Machine-learning estimates, not calculations

monoclinic HfO2, interstitial H next to interstitial Li / estimated HSE06 / Fermi-level-dependent binding energy at the host's own trapped hole's level: -0.09 eV
2H-MoS2 in P63/mmc, Y on Mo's site next to interstitial vanadium (V, which isn't a vacancy) / ML-predicted hybrid DFT (HSE06) / pair binding energy for Y(Mo)⁻² + vanadium(i)⁺² -> (Y(Mo)–vanadium(i))⁰ (positive means attraction): 1.91 eV
monoclinic ZrO2 in P21/c, Si_O-Na_i complex / ML-estimated HSE06 / association energy for Si_O(0) + Na_i(+1) → Si_O–Na_i(+1): 0.39 eV
antiferrodistortive SrTiO3, substitutional Li on the Ti site as a nearest neighbour of the Fe-on-Ti substitution / estimated HSE06 (remark: shallow levels aren't counted) / -4/-5 thermodynamic level (from VBM): 3.3 eV
β-Si3N4, titanium on the silicon site beside substitutional tellurium on the nitrogen sublattice / ML-estimated HSE06 (remark: shallow levels aren't counted) / -1/-2 ionization level above the VBM: 5.53 eV
A-type La2O3, Ta_La-Co_i complex / ML-estimated HSE06 (remark: shallow levels aren't counted) / transition level above valence band (-1/-2): 5.02 eV
SiC, Hf(i)^0, 3C / ML-r2SCAN / migration enthalpy: 1.77 eV
silicon, substitutional phosphorus atom neighboring an interstitial vanadium atom / ML-DFT-HSE06 / binding energy (positive if they attract) (P_Si(+1) + vanadium_i(0) → P_Si–vanadium_i(+1)): 0.19 eV
β-Ga2O3, nearest-neighbour configuration of the Cl interstitial and interstitial H / estimated HSE06 (remark: shallow levels aren't counted) / +2/+1 level relative to the VBM: 2.4 eV
anatase TiO2, single Ti vacancy and an extra Co atom between lattice sites side by side / ML-HSE06 / binding energy at E_F = the host's own trapped hole's level: 1.35 eV
alpha-Al2O3, extra Co atom between lattice sites as a nearest neighbour of Ta substituting for Al / estimated HSE06 / reaction energy gain for Ta_Al(0) + Co_i(0) → Ta_Al–Co_i(0): 1.47 eV
SiO$_2$ in P3$_2$21, No. 154, vanadium interstitial migration, α-quartz, q = 0 / estimated HSE06 / migration barrier: 0.78 eV
ZB GaAs, As occupying one Ga site in the first coordination shell of Sc occupying one Ga site / ML-predicted HSE06 / pair binding energy at total charge +1: 0.05 eV
rhombohedral LaAlO3 in R-3c, W on La's site next to interstitial vanadium (V, which isn't a vacancy) / ML-estimated HSE06 / pairing energy for (W_La–vanadium_i)•••• from W_La•• + vanadium_i•• (isolated defects minus complex): 0.36 eV
zinc-blende SiGe, La on Si's site next to interstitial Cr, an ordered alloy / ML-HSE06 / energy lowering upon pairing, La_Si(0) + Cr_i(+1) → La_Si–Cr_i(+1): 0.86 eV
wurtzite GaN in P63mc, substitutional C on the Ga site and the Hf-on-Ga substitution on neighbouring sites / estimated HSE06 / complex binding energy, C_Ga(+1) + Hf_Ga(+1) → C_Ga–Hf_Ga(+2): 0.04 eV
crystalline InGaZnO4, with Ga and Zn ordered in rows, first-neighbour pair formed by an interstitial N atom and Mg occupying one Zn site / ML-HSE06 (remark: shallow levels aren't counted) / depth of the +1/0 level below the CBM: 1.34 eV
bixbyite In2O3 in Ia-3, complex of Mg at a site normally held by In and the Be_In substitutional defect at nearest-neighbour separation / ML-HSE06 (remark: shallow levels aren't counted) / transition level above valence band (-1/-2): 1.68 eV
C in Fd-3m, Ge in place of one C atom next to a Cl atom at an interstitial site / estimated HSE06 (remark: shallow levels aren't counted) / thermodynamic charge transition level (0/-1) from the valence band: 4.17 eV
zinc-blende GaSb, diffusing Hf interstitials in charge state +1 / ML-estimated HSE06 / migration enthalpy: 1.74 eV
wurtzite ZnO, C on O's site next to Sc on Zn's site / ML-HSE06 / binding energy at E_F = the valence band's top: -1.62 eV
rutile SnO2, interstitially diffusing H with charge -1 / ML-predicted HSE06 / activation energy for migration: 0.76 eV
SnO in P4/nmm, interstitial palladium diffusion, tetragonal, charge 0 / estimated HSE06 / migration enthalpy: 0.69 eV
zinc-blende InP in F-43m, Ca at a site normally held by In with Ti substituting for In as its nearest neighbour / ML-predicted HSE06 / fixed-charge binding energy for Ca_In(-1) + Ti_In(0) → Ca_In–Ti_In(-1): 0.07 eV